Rough figures, taken from calculations and perturbed at random

approximate HSE06 predicts that Ca replacing a Hf atom next to substitutional Nb on the Hf sublattice in monoclinic HfO2 has a E(-2/-3) − E_VBM of 5.22 eV.